Estimates for ideal, clean interfaces

surrogate r²SCAN+rVV10 gives R-3c LaCuO3(11-20) on I41/amd HfSiO4(101) (remark: this method failed a lab check: work of separation) a work of separation of 1.4 J m-2.
surrogate r²SCAN+rVV10 predicts that a film of t-HfO2 (101) on monoclinic Bi2O3 (010) has a work of separation of 0.7 J m-2.
surrogate r²SCAN+rVV10 gives a film of cubic YbHg (111) on hexagonal WC (10-10) a work of separation of 2.3 J m-2.
surrogate r²SCAN+rVV10 predicts that a film of tetragonal ZrH2 (101) on hexagonal Cr2AlC (10-10) has a work of separation of 1.8 J m-2.
surrogate r²SCAN+rVV10 gives P63/mmc C(0001) on P-3m1 CaZn2As2(0001) (remark: this method failed a lab check: work of separation) a work of separation of 0.4 J m-2.
surrogate r²SCAN+rVV10 predicts that Au (111)/NiSi (210) (MnP type) (remark: this method has passed no lab check, and failed one on pairs that react) has a work of separation of 2.5 J m-2.
surrogate r²SCAN+rVV10 predicts that a film of trirutile-type Bi2MgO6 (100) on tetragonal Zr3GeO8 (001) has a work of separation of 1.2 J m-2.
surrogate r²SCAN+rVV10 gives a film of anti-ThCr2Si2-type Gd2BiO2 (001) on tetragonal Ni2B (101) a work of separation of 2.8 J m-2.
surrogate r²SCAN+rVV10 predicts that a film of MgCu2-type ScNi2 (111) on cubic GaSb (110) (remark: this method failed a lab check: work of separation) has a work of separation of 2.3 J m-2.
surrogate r²SCAN+rVV10 predicts that a film of trigonal PtSe2 (0001) on rhombohedral RbLuO2 (10-14) (remark: this method failed a lab check: work of separation) has a work of separation of 0.5 J m-2.
surrogate r²SCAN+rVV10 predicts that a film of MgCu2-type YPt2 (110) on rhombohedral Sr3P2O8 (01-12) (remark: this method failed a lab check: work of separation) has a work of separation of 1.4 J m-2.
surrogate r²SCAN+rVV10 predicts that a film of cubic Ar (100) on orthorhombic Sr2In2O5 (100) has a work of separation of 0.1 J m-2.